Neural-network predictions:

[ML-r2SCAN] HfGe (I41/amd): bulk modulus K = 139 GPa
[ML-r2SCAN] Ni3Pd2Cu (C2/m): ωp = 5.26 eV